Surrogate-model predictions

HfZrO4 (HZO) (space group Pc), complex of a germanium-for-hafnium substitution and a magnesium-for-zirconium substitution, an ordered alloy; surrogate HSE06 (remark: shallow levels aren't counted); (2-/4-) transition level above the valence band 4.5 eV
cubic BAs (space group F-43m), Nb on B's site next to Si on B's site; ML-estimated HSE06 (remark: shallow levels aren't counted); (2+/+) double donor level above the valence band 0.67 eV
w-aluminum nitride, complex of a manganese-for-aluminum substitution and an iron interstitial defect; ML-HSE06 (remark: shallow levels aren't counted); (3+/2+) triple donor level above the valence band 0.08 eV
wurtzite GaN (space group P63mc), Be on Ga's site next to interstitial Mn; ML-predicted HSE06 (remark: shallow levels aren't counted); (+/0) donor level above the valence band 2.21 eV
anatase titania, complex of a carbon-for-oxygen substitution and a lanthanum-for-titanium substitution; surrogate HSE06 (remark: shallow levels aren't counted); (3+/+) transition level above the valence band 3.13 eV
zinc-blende boron nitride, complex of a tantalum-for-boron substitution and a potassium interstitial defect; ML-predicted HSE06 (remark: shallow levels aren't counted); (3+/2+) triple donor level above the valence band 2.53 eV
α-quartz germania (space group P3121), complex of an iodine-for-oxygen substitution and a tin-for-germanium substitution; ML-estimated HSE06 (remark: shallow levels aren't counted); (+/0) donor level above the valence band 4.57 eV
monoclinic gallium(III) oxide, complex of a rhenium-for-gallium substitution and the oxygen vacancy; estimated HSE06 (remark: shallow levels aren't counted); (5+/4+) transition level above the valence band 1.03 eV
quartz (silicon dioxide) (space group P3221), complex of a scandium-for-silicon substitution and the silicon vacancy; surrogate HSE06 (remark: shallow levels aren't counted); (2-/3-) triple acceptor level above the valence band 6.02 eV
4H-silicon carbide, complex of a lutetium-for-silicon substitution and a scandium-for-carbon substitution; surrogate HSE06 (remark: shallow levels aren't counted); (2+/+) double donor level above the valence band 0.43 eV
3C-gallium(III) phosphide, complex of a beryllium-for-gallium substitution and a tantalum-for-gallium substitution; estimated HSE06 (remark: shallow levels aren't counted); (0/-) acceptor level above the valence band 1.62 eV
alpha-aluminum oxide, complex of a phosphorus-for-aluminum substitution and a scandium-for-aluminum substitution; ML-estimated HSE06 (remark: shallow levels aren't counted); (2-/4-) transition level above the valence band 7.28 eV
A-type lanthana, complex of a carbon-for-lanthanum substitution and a sodium interstitial defect; ML-predicted HSE06 (remark: shallow levels aren't counted); (2-/3-) triple acceptor level above the valence band 4.1 eV
InGaZnO4 (IGZO) (space group P2/m), complex of a magnesium-for-gallium substitution and a tungsten-for-gallium substitution, an ordered alloy; ML-predicted HSE06 (remark: shallow levels aren't counted); (+/0) donor level above the valence band 2.95 eV
diamond-cubic Ge (space group Fd-3m), Te on Ge's site next to a vacancy of Ge; estimated HSE06 (remark: shallow levels aren't counted); (0/-) acceptor level above the valence band 0.23 eV
monoclinic hafnia (space group P21/c), complex of a silicon-for-hafnium substitution and a lithium interstitial defect; ML-estimated HSE06 (remark: shallow levels aren't counted); (0/-) acceptor level above the valence band 4.63 eV